Surrogate-model predictions (not calculations)

Calculations on orthorhombic Rh3GaAs2(031) surface in Pnma with ML-RPBE yield an adsorption energy of HCOO calculated with the RPBE functional of -0.89 eV. With ML-r2SCAN+rVV10, we obtain for monoclinic BaAl3AsO7 in C2 a K_0 of 72 GPa. Calculations on hexagonal Na3PtZn2Sn3(10-10) surface in P-62m with ML-r²SCAN yield a surface formation energy of 0.52 J/m^2. Calculations on the InAs/In0.25Al0.75As0.25Sb0.75 interface, strained to Si (001) with ML-HSE06 + spin-orbit coupling (remark: this method failed a lab check) yield a conduction band lineup (In0.25Al0.75As0.25Sb0.75 measured from InAs) of 0.52 eV. With ML-HSE06, we obtain for triclinic ReSi23O48 in P1 an ion-clamped dielectric constant of 2.38. With ML-HSE06, we obtain for sulfur on the nitrogen site (SN) in monoclinic KN3O4 in P21/c (remark: further charges may be stable) a (+1/0) level relative to the valence band maximum of 2.37 eV. Calculations on WSb2O6 in P21 with ML-r²SCAN yield an effective mass of electrons of 1.56 m0. With ML-r²SCAN, we obtain for monoclinic PdAu4Al in C2/m a K_0 of 155 GPa.